ML-r2SCAN gives the trichromium silicide/beryllium telluride (001) metal-semiconductor junction an interface energy of 2.29 J/m².
ML-r2SCAN gives the ruthenium aluminide/Ga2AsP(001) metal-semiconductor junction an interface energy of 0.99 J/m².
ML-r2SCAN gives the Nb3Rh/silicon(001) metal-semiconductor junction an interface energy of -0.05 J/m².
ML-r2SCAN gives the scandium monosilicide/AlGaN2(000-1) metal-semiconductor junction an interface energy of -0.29 J/m².
ML-r2SCAN gives the Er5Si3/silicon(110) metal-semiconductor junction, with segregated Se an interface energy of -0.09 J/m².
ML-r2SCAN gives In on AlGaSb2(110) an interface energy of 0.27 J/m².
ML-r2SCAN predicts that the AuCu3/zinc telluride (001) metal-semiconductor junction has an interface energy of 0.96 J/m².
ML-r2SCAN predicts that Hf5Ge3 on ZnO(000-1) has an interface energy of -3.12 J/m².